Properties predicted by machine learning for possibly hypothetical materials (not first-principles results):

With ML-r2SCAN, we obtain for zinc rhodate spinel (T/K = 300) a lattice thermal conductivity κ_pure of isotopically pure material of 56 W m⁻¹ K⁻¹.

With ML-r2SCAN+U, we obtain for Cs2WOF5 in I4mm (at 300 K) a lattice thermal conductivity κ_pure of isotopically pure material of 0.70 W m⁻¹ K⁻¹.

Calculations on tetragonal Zn3CoSe4 in I-42m (T/K = 300) with ML-r2SCAN yield a lattice thermal conductivity κ_pure of isotopically pure material of 19.3 W m⁻¹ K⁻¹.

With ML-r2SCAN+rVV10, we obtain for SrYAgTe3 in P21/m (at 300 K) a lattice thermal conductivity κ_pure of isotopically pure material of 1.23 W m⁻¹ K⁻¹.

Calculations on trigonal Ba3Sc2UO9 in P-3m1 (T/K = 300) with ML-r2SCAN yield a lattice thermal conductivity κ_pure of isotopically pure material of 4.3 W m⁻¹ K⁻¹.

Calculations on NaGa3SO8 in I222 (at 300 K) with ML-r2SCAN yield a lattice thermal conductivity κ_pure of isotopically pure material of 2.19 W m⁻¹ K⁻¹.

Calculations on CaTiPtWO9 in C2/c (at 300 K) with ML-r2SCAN yield a lattice thermal conductivity κ_pure of isotopically pure material of 3.13 W m⁻¹ K⁻¹.

With ML-r2SCAN, we obtain for GeSb2O6 in Cc (at 300 K) a lattice thermal conductivity κ_pure of isotopically pure material of 7.2 W m⁻¹ K⁻¹.

Calculations on MgTa2TiO8 in I-4m2 (temperature: 300) with ML-r2SCAN yield an average lattice thermal conductivity κL at 300 K without isotope scattering (Boltzmann transport equation, r2SCAN) of 3.24 W m⁻¹ K⁻¹.

With ML-r2SCAN, we obtain for orthorhombic Sr5Al2P6 in Pbam (T/K = 300) a lattice thermal conductivity κ_pure of isotopically pure material of 3.7 W m⁻¹ K⁻¹.

Calculations on orthorhombic Fr3As2Cl9 in Pnma with ML-r2SCAN+D4 yield an average lattice thermal conductivity κL at 300 K without isotope scattering (Boltzmann transport equation, r2SCAN) of 0.40 W m⁻¹ K⁻¹.

Calculations on monoclinic Ba2UO5 in C2/c (T/K = 300) with ML-r2SCAN yield a lattice thermal conductivity κ_pure of isotopically pure material of 2.06 W m⁻¹ K⁻¹.

Calculations on rhombohedral GaSiTe in R-3m (T/K = 300) with ML-r2SCAN+rVV10 yield a lattice thermal conductivity κ_pure of isotopically pure material of 24.2 W m⁻¹ K⁻¹.

Calculations on trigonal ordered MgSe0.8S0.2 in P3m1 (T/K = 300) with ML-r2SCAN+rVV10 yield a lattice thermal conductivity κ_pure of isotopically pure material of 15.0 W m⁻¹ K⁻¹.

With ML-r2SCAN+rVV10, we obtain for monoclinic CaLaGa3S7 in P21 (temperature: 300) an average lattice thermal conductivity κL at 300 K without isotope scattering (Boltzmann transport equation, r2SCAN) of 0.83 W m⁻¹ K⁻¹.

With ML-r2SCAN, we obtain for CdY2ZrO6 in R3 (at 300 K) a lattice thermal conductivity κ_pure of isotopically pure material of 6.7 W m⁻¹ K⁻¹.